Machine-learning estimates, not calculations

wurtzite AlN [P63mc], C on N's site next to Zn on Al's site / estimated HSE06 / pair binding energy for (C(N)–Zn(Al)) (q = -1) from C(N) (q = 0) + Zn(Al) (q = -1) (positive = bound) 0.51 eV
monoclinic hafnium oxide [P2₁/c, #14], W–C defect pair (W(Hf)–C(O)) / ML-estimated HSE06 / pair binding energy for (C(O)–W(Hf)) (q = -3) from C(O) (q = -2) + W(Hf) (q = -1) (positive = bound) -0.04 eV
α-alumina, complex formed by the vanadium interstitial and a Sr atom occupying an Al lattice site / ML-HSE06 / pair binding energy for (Sr(Al)–vanadiumᵢ) (q = -1) from Sr(Al) (q = -1) + vanadiumᵢ (q = 0) (positive = bound) 0.44 eV
anatase titanium dioxide [I4₁/amd, #141], complex formed by the vanadium interstitial and a Hf atom occupying a Ti lattice site / ML-HSE06 (remark: shallow levels aren't counted) / triple donor level (3+/2+) above Ev 2.62 eV